Machine-learning estimates, not calculations

HfRu (110) on a nickel monoaluminide (110) substrate by estimated r2SCAN+rVV10 => work of separation 3.99 J/m²
tantalum nitride (10-11) [P-62m] on a strontium telluride (100) substrate by estimated r2SCAN+rVV10 (remark: this method failed a lab check: work of separation) => work of separation 1.13 J/m²